Estimated by a model fitted to DFT

Crystal  Method  Remark  Work of separation [J/m²]
P-1 HfZrO4(001) [baddeleyite (001)] on I4/mmm Sm2O2Te(101)  ML-estimated r²SCAN+rVV10  -  1.6
NbPd₃(101) (I4/mmm) grown on SrSn₂As₂(0001) (R3̄m)  ML-estimated r²SCAN+rVV10  -  2.4
HgF₂(111) (Fm3̄m) grown on DyCl₃(021) (Cmcm)  ML-estimated r²SCAN+rVV10  -  0.5
P-6m2 ZrTe(11-20) on P4/mbm RbAlF4(100)  ML-estimated r²SCAN+rVV10  this method failed a lab check: work of separation  0.8
TaP(001) (I4₁md) grown on Co(111) (Fm3̄m)  ML-estimated r²SCAN+rVV10  -  4.5
Ni₃N(0001) (P6₃22) grown on WTe₂(001) (Pmn2₁)  ML-estimated r²SCAN+rVV10  -  1.7
Ni₂B(211) (I4/mcm) grown on Ag(100) (Fm3̄m)  ML-estimated r²SCAN+rVV10  -  2.6
TiTc(110) (Pm3̄m) grown on Zn₂V₂O₇(021) (C2/m)  ML-estimated r²SCAN+rVV10  this method failed a lab check: work of separation  2.7
Hf(0001) bonded to CoSi(110) (FeSi structure)  ML-estimated r²SCAN+rVV10  this method has passed no lab check, and failed one on pairs that react  3.9
I-42m V3S(100) on I4/mmm CaO2(001)  ML-estimated r²SCAN+rVV10  this method failed a lab check: work of separation  6.7
P6/mmm VB2(10-12) on Cmce Ba2PdF6(100)  ML-estimated r²SCAN+rVV10  this method failed a lab check: work of separation  2.1
P63/mmc Pt2Si3(0001) on Pm-3m Ba3SnO(111)  ML-estimated r²SCAN+rVV10  -  2.3